Estimates from a network trained on simulations for known or invented materials (not calculations):

According to ML-r2SCAN meta-GGA, Ni14GaSi (P4/mmm) has a ħω_p of 4.21 eV.

At the ML-r2SCAN with hybrid band edges level, the a-Hf0.6Sc0.4O1.8/4H-SiC heterojunction (remark: a learned potential made the glass; this method failed a lab check) shows a CBO (insulator − the semiconductor) of 0.77 eV.

At the ML-r2SCAN+rVV10 level, the Mo(110)–BN(110) (zinc blende structure) interface (remark: this method failed a lab check) shows an ideal work of separation of 2.83 J m-2.

According to ML-r2SCAN+D4, the (041) face of YGeTe4 (Cmc21, No. 36) has a surface energy per unit area of 0.21 J m-2.

According to ML-HSE06 with spin–orbit coupling, InAlAs (43.75% In)/Al0.375Ga0.625As0.1875Sb0.8125 (substrate: Al0.4375Ga0.5625As(001)) (remark: this method failed a lab check) has a CBO (second layer − the first layer) of 0.02 eV.

At the ML-r2SCAN meta-GGA level, the (010) face of In2Co3Sb2 (Immm, No. 71) shows a vacuum work function of 4.45 eV.

According to ML-r2SCAN+rVV10 with HSE06 band edges, monolayer MoSSe (Se side down) on ZrSiS (remark: this method failed a lab check) has a Φ_Bn of 1.25 eV.

At the ML-r2SCAN meta-GGA level, AlBeScC2 (P3m1, No. 156) (T = 300 K) shows a lattice thermal conductivity without isotope scattering of 25.9 W m⁻¹ K⁻¹.